Output of a DFT surrogate for materials that may not exist (not calculations):

Q: What does ML-r²SCAN+rVV10 give for Fr2K2MgIn2As4 in Pbcm?
A: The B0 is 22.8 GPa.

Q: What does ML-r²SCAN+rVV10 give for monolayer GaSe/Mo (110)?
A: The ideal work of separation (unrelaxed) is 1.36 J m⁻².

Task: estimate the ML model of a dielectric-dependent hybrid + spin-orbit coupling result for the PbTiO3/Sr0.5Ba0.5ZrO3 interface grown on K0.5Na0.5TaO3(001) (remark: this method failed a lab check).
Answer: conduction-band offset (second layer minus the first layer) 1.68 eV

Task: estimate the ML-r²SCAN result for orthorhombic Ti3SiB4 in Imma, orthorhombic.
Answer: formation enthalpy -0.92 eV/atom

Task: estimate the ML-r²SCAN+rVV10 with HSE06 band edges result for the cubic CdSe (110)/orthorhombic LaYO3 (001) heterojunction, lattice match 2.
Answer: valence-band offset (film minus the substrate) 0.88 eV

Task: estimate the ML-r²SCAN+U result for orthorhombic BeNiAl3BO8 in Pmc2_1, orthorhombic.
Answer: electron band mass 15.1 mₑ

Q: What does ML-r²SCAN+rVV10 with HSE06 band edges give for Ta3N5 (011) covered by CuPd (110)?
A: The Schottky barrier height for electrons is 0.33 eV.

Q: What does ML-r²SCAN give for a neutral N vacancy in Ca2ZrN3 in P-1 (N-rich)?
A: The energy of formation is 0.34 eV.

Q: What does ML-r²SCAN give for rhombohedral SrPt4Ga2Al in R-3m, rhombohedral?
A: The plasma frequency ωp is 5.26 eV.

Q: What does ML-r²SCAN+rVV10 give for In0.41Sn0.27Mg0.17Ge0.15O1.625 glass (remark: a learned potential made the glass)?
A: The energy of formation ΔEf is -1.92 eV/atom.

Task: estimate the ML-r²SCAN with HSE06's shift result for Sn0.57W0.24Hf0.19O2.24 glass (remark: a learned potential made the glass; this method failed a lab check).
Answer: estimated optical band gap (Tauc) 3.67 eV

Task: estimate the ML-r²SCAN+rVV10 result for the (131) surface of Ba8Cu4Se3S9 in C2/m.
Answer: surface energy 0.56 J m⁻²

Task: estimate the ML-r²SCAN+rVV10 result for Pm-3m TiRe(100) on Pnma SnSe(100) (remark: this method failed a lab check).
Answer: separation work 2.99 J m⁻²

Q: What does ML-r²SCAN give for cubic V6NiRu in Pm-3, cubic?
A: The modulus of elasticity in shear is 105 GPa.

Q: What does ML-r²SCAN give for monoclinic Os4GeAs3 in C2/m, monoclinic?
A: The B0 is 210 GPa.

Task: estimate the ML-r²SCAN with HSE06 band edges result for the v_Cu defect in monoclinic Cu2Al2SeTe3 in C2, monoclinic (remark: further charges may be stable).
Answer: ε(0/−) − Ev 0.05 eV

Q: What does ML-r²SCAN give for monoclinic Au2CuAl in Cm, monoclinic?
A: The modulus of elasticity in shear is 34.0 GPa.

Task: estimate the ML-HSE result for the v_Se defect in monoclinic LiBSeS in Cc, monoclinic (remark: further charges may be stable).
Answer: ε(0/−) − Ev 2.38 eV

Q: What does ML-HSE give for tetragonal beryllium oxide(201) surface in P4_2/mnm, tetragonal (from the bulk band edges)?
A: The VBM depth below vacuum is 8.38 eV.

Q: What does ML-r²SCAN give for tetragonal CaRhSn3(102) surface in P4/nmm, tetragonal?
A: The electron work function is 3.98 eV.

Task: estimate the ML-r²SCAN result for titanium silicon oxynitride glass (Si/(Ti+Si) = 0.44, N/(N+O) = 0.12) (remark: a learned potential made the glass).
Answer: estimated bandgap with tail states 2.32 eV

Task: estimate the ML-r²SCAN result for Lu2Cu3Ag8Al6 in R-3m.
Answer: electrical resistivity at 300 K 17.8 μΩ cm

Q: What does ML-r²SCAN+rVV10 give for the cubic VH2 (111)/M'-GdTaO4 (001) interface (remark: this method failed a lab check)?
A: The separation work is 0.97 J m⁻².

Task: estimate the ML-r²SCAN result for a dilute Bi impurity in cubic gold in Fm-3m, cubic.
Answer: heat of solution with respect to the pure elemental solute 0.75 eV